Estimates, from a fitted model

For each compound: ML-estimated highest Γ-point phonon frequency [wavenumbers]; ML-estimated Debye temperature [K]
CaIr0.44Pt0.56O3 | 675 381
NbFeMoS7 | 490 262
TbSc3Ta5ZnO13 | 749 438
SrHfCl6 | 326 174
R-3m KAl0.25Ga0.75Se2 | 375 183
Li0.9K0.1F | 398 616
IrRuO4 | 750 477
Sr3Zn3Sb2As2O16 | 902 379
SrTa4H6 | 1714 329
Na6Sc2BaRu3O13 | 698 425
Cd2GeC10Cl2O10 | 2012 243
PrFe3(BO3)4 | 1298 537
GaO10RbSiTl4 | 900 279
H8MoN2O4 | 2987 329
Ni2ScNbO6 | 777 548
Hf0.12Ti0.88SiO4 | 1057 703
HgAsS3 | 419 175
CaReH9 | 2088 371
LiBr0.16Cl0.84 | 238 368
Ag2CrS4 | 484 186
K6Ce2In3Ag3Br24 | 226 129
CsBa2FeH7 | 1372 223
Nb2Fe6S3O17 | 1050 394
Na3Sc2F9 | 529 436
Yb0.99Ti0.01CBr | 1124 179
BaEuZn2Sn2 | 182 216
Sr5Dy8Zn4O21 | 658 406
CaK2Fe3S5 | 402 257
Ca2TiF8 | 649 397
LaNb3O9 | 913 494
Cs12EuPb3I18Cl3 | 155 98.5
P21/m Ba2P2Se2O11 | 1107 312